Approximate values from a learned model for possibly hypothetical materials (not calculations)

We ran ML-r2SCAN+D3 on amorphous As24S76 (at.%) (remark: a learned potential made the glass) and found that its per-atom formation energy is 0.00 eV/atom.
When amorphous Si13Ga6Te65Se16 is calculated with ML-r2SCAN+D3 (remark: a learned potential made the glass), the per-atom formation energy is -0.07 eV/atom.
When amorphous Ga13Sb18Se69 (at.%) is calculated with ML-r2SCAN+D3 (remark: a learned potential made the glass), the per-atom formation energy is -0.23 eV/atom.
We ran ML-DFT-r2SCAN on amorphous Si<sub>23.9</sub>Ta<sub>5.2</sub>Al<sub>4</sub>Mg<sub>3.7</sub>O<sub>48.7</sub>N<sub>14.5</sub> (remark: a learned potential made the glass) and found that its per-atom formation energy is -2.43 eV/atom.
We ran ML-DFT-r2SCAN on amorphous SiO2–MgO (67 mol% SiO2, 33 mol% MgO) (remark: a learned potential made the glass) and found that its per-atom formation energy is -2.91 eV/atom.
When amorphous Ga9Ge14Se77 (at.%) is calculated with ML-r2SCAN+D3 (remark: a learned potential made the glass), the per-atom formation energy is -0.17 eV/atom.
We ran ML-r2SCAN+D3 on amorphous As16Se69S15 (at.%) (remark: a learned potential made the glass) and found that its per-atom formation energy is 0.05 eV/atom.
When amorphous Ta0.95Ti0.05O1.51N0.65 is calculated with ML-DFT-r2SCAN (remark: a learned potential made the glass), the per-atom formation energy is -2.16 eV/atom.
We ran ML-r2SCAN+D3 on amorphous Si66Sb26Te8 (at.%) (remark: a learned potential made the glass) and found that its per-atom formation energy is -0.07 eV/atom.
When amorphous Si0.66Sr0.34O1.15N0.34 is calculated with ML-DFT-r2SCAN (remark: a learned potential made the glass), the per-atom formation energy is -2.61 eV/atom.
We ran ML-DFT-r2SCAN on amorphous Sc0.59Si0.26Mg0.15O1.04N0.35 (remark: a learned potential made the glass) and found that its per-atom formation energy is -2.82 eV/atom.
We ran ML-DFT-r2SCAN on amorphous GeO2–Ta2O5–Al2O3 (83.7 mol% GeO2, 11 mol% Ta2O5, 5.2 mol% Al2O3) (remark: a learned potential made the glass) and found that its per-atom formation energy is -2.37 eV/atom.
We ran ML-DFT-r2SCAN on amorphous Al2O3–La2O3–SiO2 (45 mol% Al2O3, 35.1 mol% La2O3, 19.8 mol% SiO2) (remark: a learned potential made the glass) and found that its per-atom formation energy is -3.37 eV/atom.
When amorphous As22Si9Se42Te27 is calculated with ML-r2SCAN+D3 (remark: a learned potential made the glass), the per-atom formation energy is -0.06 eV/atom.
We ran ML-DFT-r2SCAN on amorphous Ta40Si33La27 oxide (remark: a learned potential made the glass) and found that its per-atom formation energy is -3.17 eV/atom.
When amorphous Ta0.57Si0.43O1.21N0.71 is calculated with ML-DFT-r2SCAN (remark: a learned potential made the glass), the per-atom formation energy is -2.12 eV/atom.
We ran ML-r2SCAN+D3 on amorphous Ba29Si7As14Se50 (at.%) (remark: a learned potential made the glass) and found that its per-atom formation energy is -1.16 eV/atom.
We ran ML-DFT-r2SCAN on amorphous La2O3–Al2O3–Ta2O5 (45 mol% La2O3, 34 mol% Al2O3, 21 mol% Ta2O5) (remark: a learned potential made the glass) and found that its per-atom formation energy is -3.39 eV/atom.
When amorphous As92Ta8 oxynitride with 17% N is calculated with ML-DFT-r2SCAN (remark: a learned potential made the glass), the per-atom formation energy is -1.66 eV/atom.
When amorphous As41Se46S13 (at.%) is calculated with ML-r2SCAN+D3 (remark: a learned potential made the glass), the per-atom formation energy is -0.02 eV/atom.
When amorphous Ge30Ga8S56Se6 is calculated with ML-r2SCAN+D3 (remark: a learned potential made the glass), the per-atom formation energy is -0.35 eV/atom.
When amorphous Sb27Te65S8 (at.%) is calculated with ML-r2SCAN+D3 (remark: a learned potential made the glass), the per-atom formation energy is 0.01 eV/atom.
When amorphous Y49Si42Ta9 oxynitride with 22% N is calculated with ML-DFT-r2SCAN (remark: a learned potential made the glass), the per-atom formation energy is -2.92 eV/atom.
When amorphous Ge13Sb56Se31 is calculated with ML-r2SCAN+D3 (remark: a learned potential made the glass), the per-atom formation energy is -0.04 eV/atom.
When amorphous Si0.55Ta0.45O1.91N0.21 is calculated with ML-DFT-r2SCAN (remark: a learned potential made the glass), the per-atom formation energy is -2.70 eV/atom.
We ran ML-r2SCAN+D3 on amorphous Si12Sb8As6Te74 (remark: a learned potential made the glass) and found that its per-atom formation energy is 0.07 eV/atom.
When amorphous Ge22Se57Te21 is calculated with ML-r2SCAN+D3 (remark: a learned potential made the glass), the per-atom formation energy is -0.09 eV/atom.
We ran ML-r2SCAN+D3 on amorphous As29Se25S46 (at.%) (remark: a learned potential made the glass) and found that its per-atom formation energy is -0.01 eV/atom.
When amorphous Ge68Sc32 oxynitride with 37% N is calculated with ML-DFT-r2SCAN (remark: a learned potential made the glass), the per-atom formation energy is -1.90 eV/atom.
When amorphous Se66Al21Y13 oxynitride with 18% N is calculated with ML-DFT-r2SCAN (remark: a learned potential made the glass), the per-atom formation energy is -1.89 eV/atom.
We ran ML-r2SCAN+D3 on amorphous Ge9Si11Te80 (at.%) (remark: a learned potential made the glass) and found that its per-atom formation energy is 0.07 eV/atom.
When amorphous Ge35As16Se49 (at.%) is calculated with ML-r2SCAN+D3 (remark: a learned potential made the glass), the per-atom formation energy is -0.10 eV/atom.